Estimates for ideal, clean interfaces

According to surrogate r²SCAN+rVV10, cubic Pd16S7(110) covered by orthorhombic Cu2SnTe3(121) has an ideal work of separation of 1.79 J/m^2.
According to surrogate r²SCAN+rVV10, cubic BaSnO3(100) covered by tetragonal Ba2CaWO6(110) has an ideal work of separation of 2.98 J/m^2.
At the surrogate r²SCAN+rVV10 level, cubic LuS(100) covered by cubic NiAl(110) shows an ideal work of separation of 1.83 J/m^2.
At the surrogate r²SCAN+rVV10 level, Pm-3m LaPd3(100) on Im-3 IrP3(100) (remark: this method failed a lab check: work of separation) shows an ideal work of separation of 2.78 J/m^2.
At the surrogate r²SCAN+rVV10 level, P63/mmc PtSb(10-10) on Fm-3m Rh2P(100) shows an ideal work of separation of 2.67 J/m^2.
According to surrogate r²SCAN+rVV10, Pm-3m KMgF3(100) on F-43m BeTe(100) has an ideal work of separation of 1.07 J/m^2.
At the surrogate r²SCAN+rVV10 level, Fm-3m NbN(100) on Fm-3m PtSn2(110) shows an ideal work of separation of 1.4 J/m^2.
At the surrogate r²SCAN+rVV10 level, hexagonal Os(10-11) covered by hexagonal Zr(0001) shows an ideal work of separation of 5.8 J/m^2.